Na4Cu3CrO8 [R-3m, rhombohedral]
functional: ML-r²SCAN+U
remark: without LO-TO splitting
highest zone-center phonon frequency: 596 cm-1

LiHgOCl [Pmma, orthorhombic]
functional: ML-r²SCAN, quasi-harmonic to first order
mean linear thermal expansion at 300 K by r2SCAN: 23.0 10⁻⁶/K

amorphous Al82Sr18 oxynitride with 60% N
functional: ML-r²SCAN with HSE06's shift
remark: a learned potential made the glass; this method failed a lab check
predicted Tauc gap: 3.79 eV

K3BaYZrSb4 [P-3m1, trigonal], V(Sb)
functional: ML-r²SCAN with HSE06 band edges
remark: further charges may be stable
transition level above valence band (0/-1): 0.90 eV

GaAs1−xPx (x = 0.5)/ZnxCd1−xS (x = 0.625) (substrate: Zn0.125Mg0.875Se(110))
functional: ML-HSE06 + SOC
remark: this method failed a lab check
hole barrier from the first layer into the second: 1.23 eV

AgMg(110) on TiO2(101) (rutile structure)
functional: ML-r²SCAN+rVV10 with HSE06 band edges
electron barrier: 0.37 eV

BeCoAlO4 [Pnma, orthorhombic]
functional: ML-r²SCAN+U
remark: without LO-TO splitting
highest zone-center phonon frequency: 925 cm-1

W in Pt at 550 K
functional: ML-DFT-r2SCAN
free energy of segregation to grain boundaries: -0.04 eV

bilayer FeHCl
functional: ML-r²SCAN+rVV10
remark: this method failed a lab check
work of separation: 0.248 J/m²

cubic LuPd(100) grown on monoclinic zirconia(110)
functional: ML-r²SCAN+rVV10
remark: this method failed a lab check
work of separation: 2.08 J/m²

Na12Mg2W3O17 [P-1, triclinic], V(O)^0, O-rich
functional: ML-DFT-r2SCAN
formation energy: 5.78 eV

amorphous Te87Ta7Hf6 oxide
functional: ML-DFT-r2SCAN
remark: a learned potential made the glass
static dielectric constant: 22.7

LiAlAs2S6 [P-31c]
functional: ML-r²SCAN+rVV10, quasi-harmonic to first order
mean linear thermal expansion at 300 K by r2SCAN: 16.0 10⁻⁶/K

WRh4Ga3 [P4mm, tetragonal]
functional: ML-DFT-r2SCAN
shear modulus: 94 GPa

In(101) on Al-ended Ti2AlN(0001) (211 MAX structure)
functional: ML-r²SCAN+rVV10
remark: this method failed a lab check
work of separation: 1.53 J/m²

Pt2As5O16 [P2/c, monoclinic]
functional: ML-DFT-r2SCAN
formation energy: -1.01 eV/atom

Al2ZnCdGa2S8 [R3]
functional: ML-r²SCAN and r²SCAN+rVV10
static dielectric constant: 8.2

BaxSr1−xZrO3 (x = 0.5)/SrTixGe1−xO3 (x = 0.75) (substrate: Sr0.5Ca0.5HfO3(001))
functional: an ML model of a dielectric-dependent hybrid + SOC
remark: this method failed a lab check
electron barrier from the first layer into the second: -1.36 eV

CaO2 [C2/c, monoclinic], (100) surface plane, from the bulk band edges
functional: ML-DFT-HSE06
ionization energy: 6.08 eV

K2Se [P-3m1, trigonal]
functional: ML-rev-vdW-DF2
predicted band gap: 1.78 eV

Sb [C2/m, monoclinic], dilute solid solution of silver
functional: ML-r²SCAN+rVV10
heat of solution from its element: 0.67 eV

Ca2Ti8Zn9Mo3N24 [Cc, monoclinic]
functional: ML-DFT-r2SCAN
shear modulus: 52 GPa

Na2VReBrCl9 [Cmmm, orthorhombic], (041) surface plane
functional: ML-r²SCAN+rVV10
surface energy: 0.18 J/m2

P63/mmc Nb4AlC3(0001) on Pm-3m TbHg(100)
functional: ML-r²SCAN+rVV10
remark: this method failed a lab check
work of separation: 3.23 J/m²

Sr8Li(CN2)3(N3)3 [Pm-3m, cubic]
functional: ML-DFT-r2SCAN
electronic permittivity: 4.10

sodium tantalate (010)–iridium(111) interface
functional: ML-r²SCAN+rVV10 with HSE06 band edges
electron barrier: 0.99 eV

CdAlPS [Pmm2, orthorhombic]
functional: ML-r²SCAN+rVV10, quasi-harmonic to first order
mean linear thermal expansion at 300 K by r2SCAN: 4.3 10⁻⁶/K

Li2RhPd [Fm-3m, cubic], (331) surface plane
functional: ML-DFT-r2SCAN
work function: 3.65 eV

melt-quenched amorphous (TiO2)0.701(Nb2O5)0.299
functional: ML-r²SCAN+rVV10
remark: a learned potential made the glass
formation energy: -3.07 eV/atom

Hf5Zn3 [P4/mmm, tetragonal], single Zn ↔ Hf site swap, charge: 0
functional: ML-DFT-r2SCAN
energy to exchange two nearby atoms: 1.53 eV

Si1−xGex (x = 0.84375)/Si0.21875Ge0.6875Sn0.09375 (substrate: Ge(110))
functional: ML-HSE06 + SOC
remark: this method failed a lab check
electron barrier from the first layer into the second: -0.03 eV

CaMnTe2 [P4/mmm]
functional: ML-DFT-r2SCAN
mean lattice thermal conductivity with one isotope of each element at 300 K by the Boltzmann equation in r2SCAN: 2.23 W/(m K)